compound	space group	system	functional	remark	result
Sn₄Al₉Mg₂La₉	Imm2, No. 44	-	ML-r²SCAN	-	E_form -0.60 eV per atom
W₂Mo₂VO₁₁	P-1, No. 2	-	ML-r2SCAN+U	-	elastic shear modulus 103 GPa
Zn₄Se₃S	P-43m, No. 215	Cl dopant on a S site (ClS)	ML-HSE06	further charges may be stable	trap level E_t − E_v (0/-) 2.72 eV
WFeO₃N	P-1, No. 2	(01-1) face, from the bulk band edges	ML-HSE06	-	VBM depth below vacuum 7.56 eV
Sc₃Mn/ZrO₂ stack, with 7 O/nm² at the interface	-	-	ML-r²SCAN	a learned potential made the glass; this method failed a lab check	WF_eff 3.50 eV
a-Ta–Ti–Zn–O (16.1 at.% Ta, 9 at.% Ti, 8.4 at.% Zn and 66.6 at.% O)	-	-	ML-r2SCAN+rVV10	a learned potential made the glass	elastic modulus 98 GPa
Ba₂Si₇O₁₆	P-4b2, No. 117	O vacancy (VO), in the growth that favours it most	ML-r2SCAN with HSE06 band edges	further charges may be stable	ΔH_f (E_F = E_VBM + E_g/2) 1.17 eV
double perovskite PtNiLa₂O₆	-	(001) face, from the bulk band edges	ML-HSE06	-	VBM depth below vacuum 4.53 eV
OsGa₂LiO₆	P2₁/c, No. 14	(010) face, from the bulk band edges	ML-HSE06	-	VBM depth below vacuum 7.05 eV
Zr₀.₈Si₀.₂O₂ gate dielectric on Si₃Ge	-	-	ML-r2SCAN with hybrid band edges	a learned potential made the glass; this method failed a lab check	E_c(insulator) - E_c(semiconductor) 1.58 eV
Dy₂EuS₄	Pnma, No. 62	-	ML-r²SCAN	-	K_0 66 GPa
ZnBeNa₂As₂	I-42d, No. 122	-	ML-r²SCAN	-	predicted VBM–CBM gap 1.42 eV
VFr₂Cl₅F	P-42m, No. 111	-	ML-r2SCAN+U	without LO-TO splitting	maximum zone-center phonon frequency (no LO-TO splitting) 491 cm^-1
Au₂Mg	P6/mmm, No. 191	(10-11) face	ML-RPBE	-	adsorption energy of NH₂ calculated with the RPBE functional 0.16 eV
TiMgCr₂O₆	C2, No. 5	at 300 K	ML-r²SCAN	-	phonon thermal conductivity of the isotopically pure crystal 15.7 W/(m K)
Sr2Sn	Pnma	(001) surface, from the bulk band edges	ML-r²SCAN	-	VBM depth below vacuum 2.52 eV